# Surrogate-model predictions for possibly hypothetical materials (not simulated directly)

[ML-r2SCAN with hybrid band edges] amorphous AlLuO3 on monolayer WSe2 (remark: a learned potential made the glass; this method failed a lab check): conduction band discontinuity (AlLuO₃ minus WSe₂) = 2.04 eV